At the ML-r²SCAN+rVV10 level, Pm-3m TbHg(110) on Fm-3m Na2Se(111) (remark: this method failed a lab check) shows a work of separation of 0.57 J/m².
At the ML-r²SCAN+rVV10 level, Fm$\bar{3}$m ErSb (100)/R$\bar{3}$m MgCN$_2$ (01$\bar{1}$2) (remark: this method failed a lab check) shows a work of separation of 0.51 J/m².
According to ML-r²SCAN+rVV10, P$\bar{3}$m1 HfS$_2$ (0001)/Ibam Ba$_2$ZnBi$_2$ (110) (remark: this method failed a lab check) has a work of separation of 0.63 J/m².
At the ML-r²SCAN+rVV10 level, F-43m CdS(110) on F-43m ZnS(110) (remark: this method failed a lab check) shows a work of separation of 0.74 J/m².
At the ML-r²SCAN+rVV10 level, R3m InSe (0001)/Pm$\bar{3}$m YZn (100) (remark: this method failed a lab check) shows a work of separation of 2.46 J/m².
At the ML-r²SCAN+rVV10 level, F$\bar{4}$3m CdSe (110)/Pm$\bar{3}$m SrTiO$_3$ (100) (remark: this method failed a lab check) shows a work of separation of 0.55 J/m².
At the ML-r²SCAN+rVV10 level, P$\bar{1}$ Mg$_2$V$_2$O$_7$ (001)/I4$_1$22 CdAs$_2$ (110) (remark: this method failed a lab check) shows a work of separation of 0.42 J/m².
At the ML-r²SCAN+rVV10 level, Fm$\bar{3}$m Na$_2$Se (111)/Fd$\bar{3}$m Si (111) (remark: this method failed a lab check) shows a work of separation of 0.77 J/m².